Every entry in this file is a machine-learned estimate of what the listed functional would return, not a calculated or measured result. Some random noise has been added.

The interfacial dopant segregation energy that ML-r2SCAN assigns to the W interstitial at the interface that Si(001) forms with amorphous Ga0.7La0.3O1.5 (remark: an idealized interface; a learned potential made the glass) is about -0.2 eV.
Question: For the Mn interstitial placed at the Er-on-Si(001) interface (remark: an idealized interface), what is the segregation energy (best interface site versus semiconductor bulk, negative values favour pile-up) in ML-r2SCAN? Answer: about -2.1 eV.
The predicted solute segregation energy (energy with the dopant at its preferred interface site less that with it in the semiconductor) for an extra Ta atom between lattice sites placed at the CuTe-on-Si(001) interface (remark: an idealized interface), using ML-r2SCAN, is -0.1 eV.
As for one Nb atom in an interstitial position at the interface that Ge(001) forms with alpha-FeSi2 (remark: an idealized interface), the dopant segregation energy with ML-r2SCAN comes out at -3.5 eV.
Here the bulk-to-interface segregation energy for the Fe interstitial at the interface of Si(111) with an overlayer of ErS (relaxed from COD 1527342) (remark: an idealized interface) is given by ML-r2SCAN as -1.0 eV.
Method: ML-r2SCAN; property: segregation energy per atom (most stable interface position minus a position inside the semiconductor); structure: a single Mo interstitial at the buried interface of amorphous Al0.5Ca0.5O0.91N0.23-covered Si3Ge(001) (remark: an idealized interface; a learned potential made the glass); value: 0.1 eV.
Note that the ML-r2SCAN minimum segregation energy (interface minus semiconductor interior, at the most favourable site) for an interstitial Ru atom at the junction of LaSn3 and Si(110) (remark: an idealized interface) is -1.7 eV.
Density functional theory with ML-r2SCAN puts the best-site segregation energy (interface minus semiconductor interior) for an interface between Hf3Si2 and Si(111) containing an interstitial Al atom (remark: an idealized interface) at -2.34 eV.
The value we adopt for the ML-r2SCAN segregation energy of RhSb on Si(001) with the Zn_i defect at the interface (remark: an idealized interface) is about -1.9 eV.
The entry for Ge on the Si sublattice at the Si(111) face beneath a layer of Sc5Si3 (remark: an idealized interface) records the ML-r2SCAN segregation energy (minimum dopant energy over interface sites minus its energy within the semiconductor) as about -0.18 eV.
The table lists the ML-r2SCAN interfacial segregation energy for Mg on a host lattice site located at the Si(110)/NiAl boundary (remark: an idealized interface) as -3.06 eV.
